Surrogate-model predictions

ordered Hf0.5Zr0.5O2 (space group Pc), I hopping between interstitial positions, ordered ferroelectric, +3 charge state; ML-estimated HSE; migration barrier: 1.75 eV
molybdenum (Mo) (space group Im-3m), Mo-vacancy-assisted migration of Mo-site F, bcc; estimated r²SCAN; migration barrier: 1.24 eV
gallium phosphide (GaP) (space group F-43m), Br hopping between interstitial positions, zinc-blende, -1 charge state; estimated HSE; migration barrier: 0.94 eV
indium phosphide (InP) (space group F-43m), Cr hopping between interstitial positions, zinc-blende, +3 charge state; ML-estimated HSE; migration barrier: 1.54 eV
lanthanum aluminate (LaAlO3) (space group R-3c), vanadium hopping between interstitial positions, rhombohedral, +1 charge state; ML-estimated r²SCAN; migration barrier: 1.66 eV
molybdenum disulfide (MoS2) (space group P63/mmc), vanadium hopping between interstitial positions, bulk 2H, +2 charge state; surrogate r²SCAN; migration barrier: 1.36 eV
HfO2 (space group P21/c), N migration by the interstitial mechanism, monoclinic, charge -3; ML-estimated r²SCAN; migration barrier: 2.29 eV
beryllium oxide (BeO) (space group P63mc), O-vacancy-assisted migration of O-site P, wurtzite, +1 charge state; ML-r²SCAN; migration barrier: 3.13 eV